Estimated by a model fitted to DFT

theta-Al2O3 in C2/m, As atom occupying an Al site paired with Sr at an Al site | ML-predicted HSE06 (remark: shallow levels aren't counted) | ε(+2/+1) − E_V 0.36 eV
3C-SiC in F-43m, one O atom in an interstitial position with Al occupying one Si site as its nearest neighbour | ML-estimated HSE06 (remark: shallow levels aren't counted) | position of the +1/0 level above the VBM 0.27 eV